{"formula": "CuNi₂Mo", "sg": "I4/mmm, No. 139", "xc": "ML-r2SCAN", "root mean square (RMS) electron velocity on the Fermi surface [×10⁵ m/s]": 3.73}
{"formula": "ZnSr₂Ge₃", "sg": "Fmmm, No. 69", "xc": "ML-r2SCAN", "root mean square (RMS) electron velocity on the Fermi surface [×10⁵ m/s]": 5.40}
{"formula": "In₄Ti₉C₆", "sg": "R3̄m, No. 166", "xc": "ML-r2SCAN", "root mean square (RMS) electron velocity on the Fermi surface [×10⁵ m/s]": 4.32}
{"formula": "MnV₃TePt₁₅", "sg": "Fm3̄m, No. 225", "xc": "ML-r2SCAN", "root mean square (RMS) electron velocity on the Fermi surface [×10⁵ m/s]": 2.57}
{"formula": "BaLa3AgBi9", "sg": "I-4m2", "xc": "ML-r2SCAN+rVV10", "root mean square (RMS) electron velocity on the Fermi surface [×10⁵ m/s]": 6.49}
{"formula": "Zn₁₁RhLa", "sg": "C2/m, No. 12", "xc": "ML-r2SCAN", "root mean square (RMS) electron velocity on the Fermi surface [×10⁵ m/s]": 5.58}
{"formula": "NiZr₆Ge₂H₁₀", "sg": "P6̄2c, No. 190", "xc": "ML-r2SCAN", "root mean square (RMS) electron velocity on the Fermi surface [×10⁵ m/s]": 2.43}
{"formula": "Rh₅Ba₃", "sg": "Cmmm, No. 65", "xc": "ML-r2SCAN", "root mean square (RMS) electron velocity on the Fermi surface [×10⁵ m/s]": 3.13}